formula & symmetry & method & E_onset (direct absorption, α = 1/μm) [eV] \\
\hline
C14H12N2O4TeZn & P-1 & ML-r2SCAN+rVV10 shifted to the HSE06 gap & 3.1 \\
KCs(BF₄)₂ & P3̄, trigonal & ML-r2SCAN shifted to the HSE06 gap + SOC & 9.6 \\
aluminum iron nickel oxide Al₆Fe₂Ni₁₂O₂₃ & Ibca, orthorhombic & ML-r2SCAN shifted to the HSE06 gap & 3.7 \\
calcium zirconium oxide CaZr₂O₅ & C2/c, monoclinic & ML-r2SCAN shifted to the HSE06 gap & 5.8 \\